# Surrogate-model predictions

Crystal & Functional & Remark & Result \\
\hline
glassy Si₀.₆₁B₀.₂₁Al₀.₁₂Mg₀.₀₆O₁.₇₇₅ & ML-DFT-r2SCAN & a learned potential made the glass & static relative permittivity 4.28 \\
glassy Al₀.₅₁Si₀.₃₅Zr₀.₁₄O₁.₇₄₅ & ML-r2SCAN with HSE06's shift & a learned potential made the glass; this method failed a lab check & predicted optical gap E_opt from Tauc extrapolation 5.70 eV \\